# Predictions of a model fitted to DFT for known or invented materials (not calculations)

NbZn$_{4}$Pd$_{13}$Pt(10-10) surface (P-3m1)
functional: ML-RPBE
RPBE-calculated adsorption energy E$_{ads}$ for CH$_{3}$: 0.8 eV

Li$_{6}$Mg$_{5}$Ge$_{3}$W$_{2}$O$_{20}$(010) surface (Cm)
functional: ML-r2SCAN
valence band maximum below the vacuum level: 6.0 eV

crystalline PtRu on amorphous ZrO2
functional: ML-r2SCAN
remark: a learned potential made the glass; this method failed a lab check
effective metal work function: 4.9 eV

amorphous FeNbSi (atomic ratio Fe:Nb:Si = 67:15:18)
functional: ML-r2SCAN
remark: a learned potential made the glass
density: 7.3 g/cc

NiSc$_{2}$Bi$_{2}$O$_{7}$ (P-4)
functional: ML-TASK
predicted bandgap energy: 2.2 eV

TcSi$_{3}$ on an a-Al$_{2}$O$_{3}$ substrate, with 7 O/nm² at the interface
functional: ML-r2SCAN
remark: a learned potential made the glass
work of separation with slabs frozen at the interface geometry: 2.2 J/m^2

TbSnO$_{3}$Cl (C2/m)
functional: ML-HSE06
remark: 4f levels left out
predicted bandgap energy: 4.9 eV

Y$_{8}$Te$_{3}$C$_{4}$Se (C2/c)
functional: ML-r2SCAN
electron-phonon resistivity at 300 K: 79 μΩ cm

MgFeSbO$_{5}$ (Pbam)
functional: ML-r2SCAN
remark: without LO-TO splitting
maximum zone-center phonon frequency (no LO-TO splitting): 790 cm⁻¹

rhombohedral Bi(0001)/monoclinic ZnSiO$_{3}$(100)
functional: ML-r²SCAN+rVV10 with HSE06 band edges
remark: this method failed a lab check
n-type Schottky barrier height: 2.5 eV

zircon GdVO$_{4}$(110) on tetragonal Zr$_{5}$Te$_{4}$(110)
functional: ML-r²SCAN+rVV10
remark: this method failed a lab check
work per unit area to separate the interface into two free surfaces: 1.0 J/m^2

Ca$_{4}$TeI$_{6}$ (C2/m)
functional: ML-r²SCAN+rVV10
hole mass: 1.4 mₑ